Estimates for ideal, clean interfaces

{"compound": "Nb5Se4(110) (I4/m) on a PtSe2(0001) (P-3m1) substrate", "method": "surrogate r2SCAN+rVV10", "interface separation energy [J/m2]": 0.64}
{"compound": "Im-3m Fe(100) on I4/mcm CoSn2(110)", "method": "surrogate r2SCAN+rVV10", "interface separation energy [J/m2]": 2.61}
{"compound": "MoO2(10-1) (P2_1/c) on an YPt2(111) (Fd-3m) substrate", "method": "surrogate r2SCAN+rVV10", "interface separation energy [J/m2]": 3.28}
{"compound": "TiAl(101) (P4/mmm) on a HfSe2(0001) (P-3m1) substrate", "method": "surrogate r2SCAN+rVV10", "remark": "this method failed a lab check: work of separation", "interface separation energy [J/m2]": 0.93}
{"compound": "I4/mcm Ta5Si3(211) on Fm-3m Cu(100)", "method": "surrogate r2SCAN+rVV10", "interface separation energy [J/m2]": 3.67}
{"compound": "Ag(111) (Fm-3m) on a Ti2C(111) (Fd-3m) substrate", "method": "surrogate r2SCAN+rVV10", "interface separation energy [J/m2]": 3.27}
{"compound": "MgI2(0001) (P-3m1) on a HfO2(100) (Pca2_1) substrate", "method": "surrogate r2SCAN+rVV10", "interface separation energy [J/m2]": 0.3}
{"compound": "Nb2B3(010) (Cmcm) on a Ta2N(10-10) (P-31m) substrate", "method": "surrogate r2SCAN+rVV10", "interface separation energy [J/m2]": 3.99}
{"compound": "Ti2O(0001) (P-3m1) on a Zr2InN(0001) (P6_3/mmc) substrate", "method": "surrogate r2SCAN+rVV10", "interface separation energy [J/m2]": 4.11}
{"compound": "CoGe(110) (C2/m) on a WTe2(001) (Pmn2_1) substrate", "method": "surrogate r2SCAN+rVV10", "interface separation energy [J/m2]": 1.16}
{"compound": "Hf3Ge(110) (P4_2/n) on a K3AuO(110) (Pm-3m) substrate", "method": "surrogate r2SCAN+rVV10", "remark": "this method failed a lab check: work of separation", "interface separation energy [J/m2]": 1.95}
{"compound": "KBr(001)/Al3Sc(111) interface", "method": "surrogate r2SCAN+rVV10", "remark": "this method failed a lab check: a work of adhesion's change between two substrates", "work of interfacial separation per unit area [J/m2]": 0.35}
{"compound": "CaF2(111)/Ce(001) interface", "method": "surrogate r2SCAN+rVV10", "remark": "this method failed a lab check: a work of adhesion's change between two substrates", "work of interfacial separation per unit area [J/m2]": 0.69}
{"compound": "TaSi2(10-10) (P6_422) on a Nd(0001) (P6_3/mmc) substrate", "method": "surrogate r2SCAN+rVV10", "interface separation energy [J/m2]": 3.11}
{"compound": "Mo3Ga(110) (Pm-3n) on a Sr3SnO(110) (Pm-3m) substrate", "method": "surrogate r2SCAN+rVV10", "interface separation energy [J/m2]": 2.09}
{"compound": "Pt2B(10-10) (P6_3/mmc) on a Hf2S(0001) (P6_3/mmc) substrate", "method": "surrogate r2SCAN+rVV10", "interface separation energy [J/m2]": 5.24}